| Compound | Space group | Functional | Result |
|---|---|---|---|
| SrLaHfAl3 | I-43m | ML-r²SCAN | imaginary part of the interband dielectric function at 2 eV 23 |
| CeInAs | P63/mmc | ML-r²SCAN+rVV10 | imaginary part of the interband dielectric function at 5 eV 9 |